All values below are estimates from a machine-learned model of what the named method would give, not calculations or measurements. Some random noise has been added.

The surrogate HSE functional places the binding energy (positive if they attract) (between neutral defects) for Zn_Sn–Liᵢ in rutile tin dioxide at 3.2 eV.
Entry for a Hf_i-Na_Zn pair in B4 ZnO: surrogate HSE binding energy (positive if they attract) (between neutral defects) = 4.2 eV.
The entry for the nearest-neighbour configuration of tellurium substituting for Se and one molybdenum atom adsorbed on the sheet in 1L-WSe2 (remark: all defects neutral) records the surrogate HSE defect-pair binding energy as -0.72 eV.
The table lists the surrogate HSE binding energy (positive if they attract) (between neutral defects) for a nearest-neighbor Ag_Cu–C_i pair in copper(I) oxide (Cu2O) (No. 224) as 1.28 eV.
The value we adopt for the surrogate HSE pair binding energy (energy of the isolated neutral defects minus that of the neutral pair) of 1L-WSe2 with a single chromium atom replacing W sitting right next to a single sulfur atom replacing Se is about 0.5 eV.
Going by surrogate HSE, the binding energy for neutral defects (> 0 is attractive) for cadmium substituting for zinc adjacent to interstitial nickel in zinc-blende ZnS (F-43m) should be 0.90 eV.
Going by surrogate HSE, the binding energy E$_{b}$ (neutral defects, positive = bound) for C on O's site next to Mn on Ti's site in tetragonal SrTiO3 (I4/mcm) should be about 2.13 eV.
